Estimates from a network trained on simulations for real and hypothetical materials (not simulated directly)

According to ML-r²SCAN with HSE06 band edges, a Si_{Ga} center in hexagonal GaN (gallium nitride) (No. 186) (remark: further charges may be stable) has an E(+/0) - E_VBM of 3.2 eV.
At the ML-DFT-HSE06 level, an O_{S} center in tetragonal Ag2CuPS4 (No. 82) (remark: further charges may be stable) shows an E(+/0) - E_VBM of 0.0 eV.
At the ML-DD-RSH-CAM level, an O_{P} center in monoclinic CdSbP (No. 5) (remark: further charges may be stable) shows an E(+/0) - E_VBM of 0.7 eV.
According to ML-DFT-HSE06, a Nd_{Hg} center in tetragonal HgCdTe2 (No. 115) (remark: further charges may be stable; 4f levels left out) has an E(+/0) - E_VBM of 0.7 eV.
At the ML-DFT-HSE06 level, an O_{N} center in triclinic C15H19N (No. 2) (remark: further charges may be stable) shows an E(+/0) - E_VBM of 1.3 eV.
According to ML-r²SCAN with HSE06 band edges, a S_{i} center in rhombohedral Na3Cr3SiS8 (No. 166) (remark: further charges may be stable) has an E(+/0) - E_VBM of 0.7 eV.
According to ML-DD-RSH-CAM, a Cd_{As} center in trigonal CaCd2As2 (No. 164) (remark: further charges may be stable) has an E(+/0) - E_VBM of 0.7 eV.
According to ML-r²SCAN with HSE06 band edges, a Cd_{i} center in orthorhombic Cd3ZnO4 (No. 31) (remark: further charges may be stable) has an E(+/0) - E_VBM of 1.3 eV.
According to ML-DFT-HSE06, a F_{O} center in orthorhombic SnGe3O8 (No. 71) (remark: further charges may be stable) has an E(+/0) - E_VBM of 3.3 eV.
According to ML-DFT-HSE06, interstitial P in Ga3AlP4 (P-43m) (remark: further charges may be stable) has an E(+/0) - E_VBM of 1.2 eV.
According to ML-DFT-HSE06, a Sc_{Ca} center in monoclinic Ca2V2O7 (calcium pyrovanadate) (No. 12) (remark: further charges may be stable) has an E(+/0) - E_VBM of 3.8 eV.
According to ML-r²SCAN with HSE06 band edges, Si on B's site in YWB4 (Pbam) (remark: further charges may be stable) has an E(+/0) - E_VBM of 0.4 eV.
At the ML-DFT-HSE06 level, a Si_{Ga} center in tetragonal double perovskite Sr2GaSbO6 (remark: further charges may be stable) shows an E(+/0) - E_VBM of 3.3 eV.
According to ML-DD-RSH-CAM, a Cr_{Al} center in orthorhombic Al2GeO4F2 (No. 62) (remark: further charges may be stable) has an E(+/0) - E_VBM of 2.1 eV.
At the ML-DD-RSH-CAM level, a Li_{Mg} center in monoclinic Mg2Ge3O8 (No. 12) (remark: further charges may be stable) shows an E(+/0) - E_VBM of 1.3 eV.
According to ML-r²SCAN with HSE06 band edges, a V_{Na} center in triclinic Na2Si2O5 (sodium disilicate) (No. 2) (remark: further charges may be stable) has an E(+/0) - E_VBM of 0.4 eV.